Predictions of a model fitted to DFT for real and hypothetical materials

| Formula | Space group | Case | Theory | Remark | Result |
|---|---|---|---|---|---|
| Rb₄TeO₅ | P1̄ | - | ML-r²SCAN | - | formation energy per atom -1.52 eV/atom |
| Cr₂Ru₃Y | P6/mmm | - | ML-r²SCAN | - | estimated VBM–CBM gap 0.00 eV |
| Na₄C₅O₁₂(001) slab | P1̄ | - | ML-r²SCAN | - | specific surface energy 0.26 J m-2 |
| Mo₄AgCe₂CsO₁₆ | P3̄1c | - | ML-r2SCAN+U | without LO-TO splitting | highest optical phonon frequency at Γ 932 1/cm |
| PtPd₆Sc | P4/mmm | - | ML-r²SCAN | - | intraband plasma frequency 4.26 eV |
| NpSr₂KO₅ | Immm | - | ML-r²SCAN | - | hole mass 14.6 m₀ |
| TcPb₃O₆(111) slab | Cmc2₁ | - | ML-r²SCAN | - | ionisation energy 4.23 eV |
| TaBiBaTe₅(121) slab | Pbca | - | ML-r²SCAN | - | ionisation energy 5.00 eV |
| BTe | C2/m | interstitial hydrogen (Hᵢ) | an ML model of the study of a defect (r2SCAN+rVV10, against HSE06's band edges) | further charges may be stable | formation energy of the defect with the Fermi level at mid-gap, under growth conditions that favour it 1.94 eV |
| non-crystalline strontium silicon oxide (Si/(Sr+Si) = 0.32) | - | - | ML-r²SCAN | a learned potential made the glass | estimated electronic gap counting tail states 3.75 eV |
| SeSr₂Al₂Sc₂ | Immm | - | ML-r²SCAN | - | bulk resistivity at room temperature 78 uOhm cm |
| VTe₂/single-layer TiS₃ junction | - | - | ML-r2SCAN+rVV10 | - | work per unit area to rigidly separate the interface 0.31 J m-2 |